Estimates, from a fitted model

# ML-estimated dielectric constant; ML-estimated ΔH_f [eV/atom]; ML-estimated bulk modulus K [GPa]; ML-estimated atomic volume Ω [Å³]
HoYbO3: 20 -3.86 155 13.52
Nd2Hf3MoO12: 21 -3.40 152 12.76
CdSnSb2: 17 -0.05 47.9 33.9
Dy3BTeO9: 14 -3.03 156 12.01
MgSm2MnO6: 19 -3.18 164 11.31
Ce2O9SnTi2: 40 -3.28 147 12.77
Sr2Na2B10H2O19: 6.4 -2.62 43.0 10.63
BaV2Se6: 14 -1.02 30.0 25.7
Na2MgV4O12: 8 -2.46 54 13.49
tetragonal AgBiTeWO8 (I41/a, No. 88): 27 -1.38 93 13.63
ErZrTaO6: 24 -3.61 168 12.26
Ti0.25Zr0.25Hf0.25Sn0.2Ge0.05O2: 27 -3.16 184 11.34
La6Pd5S4O28: 11 -2.24 92 13.81
Ba2LaP0.95As0.05O6: 17 -3.32 105 15.59
ZrEuTaO6: 27 -3.53 156 12.71
CSN: 4.4 0.50 8.4 17.87
tetragonal Ca2NiSi2O7 (P-421m, No. 113): 11 -3.01 105 12.60
K4Si5O12: 5.7 -2.93 47.8 15.29
Be0.06Mg0.94O: 10 -3.12 164 9.20
LiNdO2: 22 -3.11 108 12.90
Li3.92Na0.08CrSbO6: 11 -2.20 111 9.09
Ni(BrO3)2: 5.9 -0.25 32.0 13.97
Ce2(MoO4)3: 10 -2.65 57 15.55
Ba2MgGe2S7: 9 -1.41 40.0 26.3
Ag2Se5: 14 -0.03 29.3 24.1
Nd2MnCuO6: 21 -2.71 157 11.51
Ba(ClO3)2: 6.4 -0.89 26.7 16.24
PbSn0.8Ti0.2O3: 130 -1.79 106 13.72
MnH2S2: 8 -0.53 21.4 16.30
Ba5Nb1.9Bi0.1Ta2O15: 33 -3.26 119 14.36
CoHg2TeW3O14: 16 -1.63 70 13.46
NbO2Cl: 23 -2.48 35.1 17.43